Estimated by a model fitted to DFT

α-SnO [P4/nmm], substitutional Ga on the O site directly beside interstitial Fe
functional: ML-predicted HSE06
binding energy associated with Ga_O(-1) + Fe_i(+2) → Ga_O–Fe_i(+1): 1.24 eV

ZrO2 [P42/nmc], O-site C with an adjacent O vacancy with charge 0, tetragonal
functional: ML-predicted r2SCAN
migration barrier: 1.48 eV